According to ML-r²SCAN, the (110) facet of SrCr2Ge2 in #39 has a work function φ of 3.26 eV.
At the ML-r²SCAN level, melt-quenched amorphous germanium silicon oxynitride (Ge0.71Si0.29O1.24N0.507) (remark: a learned potential made the glass) shows a static dielectric constant ε0 of 7.26.
According to ML-r²SCAN, V13Zn3Mo8Ru3Rh3Au2 in #216 has a rigidity modulus of 96 GPa.
At the ML-r²SCAN level, CuAl deposited on Si(111), with Pt segregated at the interface shows an interface energy per unit area of 0.27 J/m2.
At the ML-r2SCAN+rVV10 level, the (01-12) facet of CuSbP2Te6 in #148 shows a valence band maximum below the vacuum level of 5.09 eV.
According to ML-HSE06+SOC, AlAs1−xSbx (x = 0.875)/InxAl1−xSb (x = 0.125), strained to GaSb (001) (remark: this method failed a lab check) has a CBO (In0.125Al0.875Sb − AlAs0.125Sb0.875) of 0.03 eV.
At the ML-r2SCAN+rVV10 level, a film of tetragonal NbAs(001) on CdCu2(111) (Fd-3m), fit 3 (remark: this method failed a lab check) shows an ideal work of separation of 3.47 J/m2.
At the ML-r2SCAN+U level, Mg9P10O24 in #2 shows a predicted energy gap of 3.01 eV.
At the ML-r2SCAN+rVV10 level, HfZrO6 in Pm (remark: without LO-TO splitting) shows a top zone-centre optical mode of 1112 cm^-1.
According to ML-r2SCAN+rVV10 with HSE06 band edges, F-43m GaP(100) on Fd-3m La2Sn2O7(100) has a VBO (GaP − La2Sn2O7) of 2.84 eV.
According to ML-r2SCAN+D3, melt-quenched amorphous Te0.84As0.1Sb0.06 (remark: a learned potential made the glass) has a predicted bandgap without tail states of 0.85 eV.
At the ML-HSE level, a lanthanum atom occupying a calcium lattice site in Ca2AgBiS4 in #42 (remark: further charges may be stable) shows a transition level ε(+1/0) measured from the VBM of 1.28 eV.
At the ML-r²SCAN level, the crystalline Pd3Ir/a-ZrO2 interface (remark: a learned potential made the glass; this method failed a lab check) shows an EWF of 4.99 eV.
At the ML-r2SCAN+U level, Sm3FeTi4O12 in #1 shows a mh of 12.8 m_0.
At the ML-r2SCAN with hybrid band edges level, Ge covered by a-B0.7La0.3O1.5 (remark: a learned potential made the glass; this method failed a lab check) shows a CBO (B0.7La0.3O1.5 − Ge) of 3.90 eV.
According to ML-r2SCAN+rVV10 with HSE06 band edges, the cubic PbS(110)/orthorhombic CsS(101) heterointerface, fit 2 has a VBO (PbS − CsS) of 0.92 eV.